Learned estimates of DFT results for possibly hypothetical materials:

## intermetallic Lu<sub>2</sub>Tc<sub>3</sub>In (space group P6<sub>3</sub>/mmc, no. 194)
ML-r²SCAN results
estimated VBM–CBM gap: 0.00 eV

## Cu2O (space group Pn-3m), Mo on O's site
ML-DD-RSH-CAM results
remark: further charges may be stable
(0/1−) acceptor level above the valence band: 1.81 eV